# Values estimated by a neural network for real and hypothetical materials (not calculations)

the junction between In$_{0.5625}$Ga$_{0.4375}$As$_{0.6875}$Sb$_{0.3125}$ and Ga$_{0.8125}$In$_{0.1875}$Sb grown on InAs(001) was studied in ML-HSE06 + spin-orbit coupling (remark: this method failed a lab check), where its electron barrier from the first layer into the second equals 0.61 eV.

Within ML-HSE06 + spin-orbit coupling, the junction between InP$_{0.9375}$As$_{0.0625}$ and Hg$_{0.1875}$Cd$_{0.8125}$S$_{0.6875}$Se$_{0.3125}$ grown on GaAs(001) (remark: this method failed a lab check) is found to have an electron barrier from the first layer into the second of -0.56 eV.

Within ML-HSE06 + spin-orbit coupling, the junction between indium arsenide and Hg$_{0.5}$Zn$_{0.5}$Se$_{0.3125}$Te$_{0.6875}$ grown on Al$_{0.9375}$Ga$_{0.0625}$Sb(001) (remark: this method failed a lab check) is found to have an electron barrier from the first layer into the second of 0.41 eV.

Hg0.5Cd0.3125Mg0.1875Se/AlAs0.5Sb0.5 on GaAs(001) was studied in ML-HSE06 + spin-orbit coupling (remark: this method failed a lab check), where its electron barrier from the first layer into the second equals 1.09 eV.

the junction between In$_{0.125}$Al$_{0.375}$Ga$_{0.5}$N and Al$_{0.75}$In$_{0.25}$N grown on GaN(0001) was studied in ML-HSE06 + spin-orbit coupling (remark: this method failed a lab check), where its electron barrier from the first layer into the second equals 0.03 eV.

In0.3125Ga0.6875P/Si0.34375Ge0.65625 on Si(001) was studied in ML-HSE06 + spin-orbit coupling (remark: this method failed a lab check), where its electron barrier from the first layer into the second equals -0.20 eV.

the junction between InP$_{0.6875}$As$_{0.3125}$ and Cd$_{0.9375}$Mg$_{0.0625}$S$_{0.875}$Te$_{0.125}$ grown on GaAs(001) was studied in ML-HSE06 + spin-orbit coupling (remark: this method failed a lab check), where its electron barrier from the first layer into the second equals -0.12 eV.

the junction between In$_{0.125}$Al$_{0.8125}$Ga$_{0.0625}$As$_{0.4375}$P$_{0.5625}$ and Al$_{0.375}$Ga$_{0.625}$As$_{0.75}$Sb$_{0.25}$ grown on GaAs(001) was studied in ML-HSE06 + spin-orbit coupling (remark: this method failed a lab check), where its electron barrier from the first layer into the second equals 0.35 eV.

Within ML-HSE06 + spin-orbit coupling, the junction between Si$_{0.71875}$Ge$_{0.1875}$Sn$_{0.09375}$ and Ge$_{0.84375}$Si$_{0.15625}$ grown on Ge(001) (remark: this method failed a lab check) is found to have an electron barrier from the first layer into the second of 0.42 eV.

the junction between Zn$_{0.875}$Cd$_{0.125}$O and aluminum nitride grown on AlN(0001) was studied in ML-HSE06 + spin-orbit coupling (remark: this method failed a lab check), where its electron barrier from the first layer into the second equals 1.72 eV.

the junction between InP$_{0.625}$As$_{0.375}$ and In$_{0.3125}$Al$_{0.6875}$As$_{0.875}$P$_{0.125}$ grown on InP(001) was studied in ML-HSE06 + spin-orbit coupling (remark: this method failed a lab check), where its electron barrier from the first layer into the second equals 0.70 eV.

the junction between GaSb$_{0.3125}$As$_{0.6875}$ and indium arsenide grown on In$_{0.4375}$Al$_{0.5625}$As(001) was studied in ML-HSE06 + spin-orbit coupling (remark: this method failed a lab check), where its electron barrier from the first layer into the second equals -0.51 eV.

Within ML-HSE06 + spin-orbit coupling, the junction between Sn$_{0.03125}$Ge$_{0.96875}$ and aluminum phosphide grown on Si$_{0.5}$Ge$_{0.5}$(001) (remark: this method failed a lab check) is found to have an electron barrier from the first layer into the second of -0.49 eV.

the junction between Al$_{0.9375}$Ga$_{0.0625}$As$_{0.875}$P$_{0.125}$ and GaP$_{0.1875}$As$_{0.8125}$ grown on Ge(110) was studied in ML-HSE06 + spin-orbit coupling (remark: this method failed a lab check), where its electron barrier from the first layer into the second equals -0.01 eV.

the junction between Al$_{0.625}$In$_{0.375}$Sb and Al$_{0.6875}$In$_{0.3125}$As grown on GaSb(001) was studied in ML-HSE06 + spin-orbit coupling (remark: this method failed a lab check), where its electron barrier from the first layer into the second equals -0.55 eV.

In0.25Ga0.75As0.125P0.875/In0.25Ga0.75As0.6875P0.3125 on Al0.375Ga0.625As0.75P0.25(110) was studied in ML-HSE06 + spin-orbit coupling (remark: this method failed a lab check), where its electron barrier from the first layer into the second equals -0.25 eV.

the junction between In$_{0.0625}$Al$_{0.75}$Ga$_{0.1875}$N and Ga$_{0.125}$Al$_{0.875}$N grown on AlN(0001) was studied in ML-HSE06 + spin-orbit coupling (remark: this method failed a lab check), where its electron barrier from the first layer into the second equals 0.54 eV.

Within ML-HSE06 + spin-orbit coupling, the junction between ZnTe$_{0.25}$Se$_{0.75}$ and Mg$_{0.8125}$Zn$_{0.1875}$Se grown on InP(001) (remark: this method failed a lab check) is found to have an electron barrier from the first layer into the second of 0.28 eV.

the junction between In$_{0.25}$Ga$_{0.75}$As$_{0.25}$Sb$_{0.75}$ and In$_{0.6875}$Al$_{0.3125}$P$_{0.5}$Sb$_{0.5}$ grown on Al$_{0.1875}$Ga$_{0.8125}$Sb(001) was studied in ML-HSE06 + spin-orbit coupling (remark: this method failed a lab check), where its electron barrier from the first layer into the second equals 0.33 eV.

In0.0625Ga0.9375As0.8125P0.1875/InAs on InAs(001) was studied in ML-HSE06 + spin-orbit coupling (remark: this method failed a lab check), where its electron barrier from the first layer into the second equals -0.23 eV.

the junction between gallium antimonide and In$_{0.125}$Ga$_{0.875}$As$_{0.125}$Sb$_{0.875}$ grown on InAs(001) was studied in ML-HSE06 + spin-orbit coupling (remark: this method failed a lab check), where its electron barrier from the first layer into the second equals -0.22 eV.

Within ML-HSE06 + spin-orbit coupling, the junction between Al$_{0.25}$In$_{0.75}$As and Mg$_{0.875}$Cd$_{0.125}$S grown on InP(001) (remark: this method failed a lab check) is found to have an electron barrier from the first layer into the second of 0.77 eV.

In0.5Al0.5As/Zn0.1875Mg0.8125Se on InP(110) was studied in ML-HSE06 + spin-orbit coupling (remark: this method failed a lab check), where its electron barrier from the first layer into the second equals 0.28 eV.

the junction between Al$_{0.25}$In$_{0.75}$As and Ga$_{0.25}$Al$_{0.75}$Sb grown on In$_{0.25}$Al$_{0.75}$As(001) was studied in ML-HSE06 + spin-orbit coupling (remark: this method failed a lab check), where its electron barrier from the first layer into the second equals 0.53 eV.